Calculated results with some random noise added

Q: What does approximate HSE06 give for Al on Sn's site next to In on Sn's site in rutile SnO2 (P42/mnm)?
A: The Eb for (Al_Sn-In_Sn)⁰ from Al_Sn⁰ + In_Sn⁰ (> 0 is attractive) is 0.63 eV.

Task: estimate the approximate HSE06 result for a nearest-neighbor As_Ga–B_Ga pair in zinc-blende GaAs (F4̄3m, #216).
Answer: Eb for Fermi energy at the valence band edge (> 0 is attractive) 0.1 eV